Te-As glass (21 at.% As, balance Te)
functional: ML-r²SCAN with HSE06's shift
remark: a learned potential made the glass; this method failed a lab check
estimated optical band gap E_g from the Tauc plot: 0.6 eV

silicon sodium calcium lanthanum oxide glass (Na/(Si+Na+Ca+La) = 0.24, Ca/(Si+Na+Ca+La) = 0.12, La/(Si+Na+Ca+La) = 0.07)
functional: ML-r²SCAN with HSE06's shift
remark: a learned potential made the glass; this method failed a lab check
estimated optical band gap E_g from the Tauc plot: 6.4 eV

aluminum lanthanum scandium oxide glass (Al₀.₆₄La₀.₂₄Sc₀.₁₂O₁.₅)
functional: ML-r²SCAN with HSE06's shift
remark: a learned potential made the glass; this method failed a lab check
estimated optical band gap E_g from the Tauc plot: 6.0 eV

amorphous Ni35Zr34Ba31 oxide
functional: ML-r²SCAN with HSE06's shift
remark: a learned potential made the glass; this method failed a lab check
estimated optical band gap E_g from the Tauc plot: 4.6 eV

amorphous Hf71Mg26Al3 oxide
functional: ML-r²SCAN with HSE06's shift
remark: a learned potential made the glass; this method failed a lab check
estimated optical band gap E_g from the Tauc plot: 5.6 eV

amorphous Si61Sr18B10Al11 oxide
functional: ML-r²SCAN with HSE06's shift
remark: a learned potential made the glass; this method failed a lab check
estimated optical band gap E_g from the Tauc plot: 6.7 eV

Te-Ge-Se glass (12 at.% Ge and 12 at.% Se, balance Te)
functional: ML-r²SCAN with HSE06's shift
remark: a learned potential made the glass; this method failed a lab check
estimated optical band gap E_g from the Tauc plot: 0.6 eV

Te-Zr-O glass (cation ratio Te:Zr = 90:10)
functional: ML-r²SCAN with HSE06's shift
remark: a learned potential made the glass; this method failed a lab check
estimated optical band gap E_g from the Tauc plot: 3.6 eV

amorphous Zr36Si33Al24Hf7 oxynitride with 36% N
functional: ML-r²SCAN with HSE06's shift
remark: a learned potential made the glass; this method failed a lab check
estimated optical band gap E_g from the Tauc plot: 3.8 eV

silicon zirconium hafnium niobium oxide glass (Zr/(Si+Zr+Hf+Nb) = 0.19, Hf/(Si+Zr+Hf+Nb) = 0.18, Nb/(Si+Zr+Hf+Nb) = 0.16)
functional: ML-r²SCAN with HSE06's shift
remark: a learned potential made the glass; this method failed a lab check
estimated optical band gap E_g from the Tauc plot: 4.7 eV

MgLuON glass (35 at.% Mg, 19.7 at.% Lu, 6.8 at.% O and 38.5 at.% N)
functional: ML-r²SCAN with HSE06's shift
remark: a learned potential made the glass; this method failed a lab check
estimated optical band gap E_g from the Tauc plot: 2.7 eV

LaCaON glass (35.6 at.% La, 13.2 at.% Ca, 20.5 at.% O and 30.7 at.% N)
functional: ML-r²SCAN with HSE06's shift
remark: a learned potential made the glass; this method failed a lab check
estimated optical band gap E_g from the Tauc plot: 2.5 eV

Ge-S-Te-Sb glass (31 at.% S, 23 at.% Te and 4 at.% Sb, balance Ge)
functional: ML-r²SCAN with HSE06's shift
remark: a learned potential made the glass; this method failed a lab check
estimated optical band gap E_g from the Tauc plot: 0.7 eV

SiBAlON glass (21 at.% Si, 17 at.% B, 1.6 at.% Al, 41.7 at.% O and 18.7 at.% N)
functional: ML-r²SCAN with HSE06's shift
remark: a learned potential made the glass; this method failed a lab check
estimated optical band gap E_g from the Tauc plot: 5.5 eV

Al-Y-La-O glass (cation ratio Al:Y:La = 80:11:9)
functional: ML-r²SCAN with HSE06's shift
remark: a learned potential made the glass; this method failed a lab check
estimated optical band gap E_g from the Tauc plot: 6.2 eV

Ti-Se-Si glass (39 at.% Se and 8 at.% Si, balance Ti)
functional: ML-r²SCAN with HSE06's shift
remark: a learned potential made the glass; this method failed a lab check
estimated optical band gap E_g from the Tauc plot: 2.6 eV

tellurium barium oxide glass (Te₀.₈₆Ba₀.₁₄O₁.₈₆)
functional: ML-r²SCAN with HSE06's shift
remark: a learned potential made the glass; this method failed a lab check
estimated optical band gap E_g from the Tauc plot: 3.6 eV

lead boron indium oxide glass (B/(Pb+B+In) = 0.41, In/(Pb+B+In) = 0.13)
functional: ML-r²SCAN with HSE06's shift
remark: a learned potential made the glass; this method failed a lab check
estimated optical band gap E_g from the Tauc plot: 3.4 eV

amorphous Ti52La32Sr16 oxide
functional: ML-r²SCAN with HSE06's shift
remark: a learned potential made the glass; this method failed a lab check
estimated optical band gap E_g from the Tauc plot: 4.5 eV

Se-Sn-Te glass (38 at.% Sn and 17 at.% Te, balance Se)
functional: ML-r²SCAN with HSE06's shift
remark: a learned potential made the glass; this method failed a lab check
estimated optical band gap E_g from the Tauc plot: 0.8 eV

amorphous Si95B5 oxynitride with 50% N
functional: ML-r²SCAN with HSE06's shift
remark: a learned potential made the glass; this method failed a lab check
estimated optical band gap E_g from the Tauc plot: 5.1 eV

Ge-As-S-Se glass (16 at.% As, 13 at.% S and 12 at.% Se, balance Ge)
functional: ML-r²SCAN with HSE06's shift
remark: a learned potential made the glass; this method failed a lab check
estimated optical band gap E_g from the Tauc plot: 0.5 eV

ZrAlCaON glass (22.2 at.% Zr, 10.5 at.% Al, 6.2 at.% Ca, 50.7 at.% O and 10.4 at.% N)
functional: ML-r²SCAN with HSE06's shift
remark: a learned potential made the glass; this method failed a lab check
estimated optical band gap E_g from the Tauc plot: 4.0 eV

amorphous Hf65Zr35 oxynitride with 11% N
functional: ML-r²SCAN with HSE06's shift
remark: a learned potential made the glass; this method failed a lab check
estimated optical band gap E_g from the Tauc plot: 4.1 eV